Surrogate-model predictions

Crystal, Theory, Separation work [J m⁻²]
cubic cesium(110) on top of tetragonal hafnium dihydride (112), estimated r2SCAN+rVV10, 0.62